Predictions of a model fitted to DFT for real and hypothetical materials.

BaIrIn (P-62m) | ML-DFT-r2SCAN | estimated band gap: 0.0 eV
NiSr7Rh16O48 (P31m) | ML-DFT-r2SCAN | estimated band gap: 0.0 eV
IrO3Cl (P-1) | ML-r²SCAN+rVV10 | estimated band gap: 0.0 eV
SmHf2TlTe3S3 (P2/m) | ML-r²SCAN+rVV10 (remark: 4f levels left out) | estimated band gap: 0.5 eV
Al2Ga4Te3As2S3 (P1) | ML-DFT-r2SCAN | estimated band gap: 1.8 eV
TlBaLaSi3O9 (P-1) | ML-DFT-r2SCAN | estimated band gap: 4.5 eV
Sc3TiO6 (P-1) | ML-r²SCAN+U | estimated band gap: 1.5 eV
TeS2 (P2) | ML-r²SCAN+rVV10 | estimated band gap: 1.3 eV
Na3ZnIn2N11 (R-3m) | ML-DFT-r2SCAN | estimated band gap: 0.7 eV
Li5PTe (P4/mmm) | ML-r²SCAN+rVV10 | estimated band gap: 1.7 eV
Tl5AtCl4 (C2/m) | ML-r²SCAN+rVV10 | estimated band gap: 2.1 eV
Hf2ZnTaN (P4/mmm) | ML-DFT-r2SCAN | estimated band gap: 0.0 eV
Mg2Cu3Ga4 (Fmmm) | ML-DFT-r2SCAN | estimated band gap: 0.0 eV
VMoPt2 (P4/mmm) | ML-DFT-r2SCAN | estimated band gap: 0.0 eV
Ti9Mg2Si6F4 (P-31m) | ML-DFT-PBEsol | estimated band gap: 0.0 eV
Zr4MnGa3 (Pmm2) | ML-DFT-r2SCAN | estimated band gap: 0.0 eV
Ga3Mo2Se7 (P-6) | ML-TASK | estimated band gap: 1.6 eV
Ra3Pb6Te2Se7 (P-31m) | ML-r²SCAN+rVV10 | estimated band gap: 1.3 eV
Ba4SnGeIr2O12 (C2/m) | ML-DFT-r2SCAN | estimated band gap: 0.0 eV
Rb3SbO (I422) | ML-r²SCAN+rVV10 | estimated band gap: 1.2 eV
GaZrS3 (R-3) | ML-r²SCAN+rVV10 | estimated band gap: 0.5 eV
BaMn3O6 (C2) | ML-DFT-r2SCAN | estimated band gap: 0.7 eV
YIrGa3 (Pm-3m) | ML-DFT-r2SCAN | estimated band gap: 0.0 eV
C8H18N12 (F-43m) | ML-r²SCAN+rVV10 | estimated band gap: 4.1 eV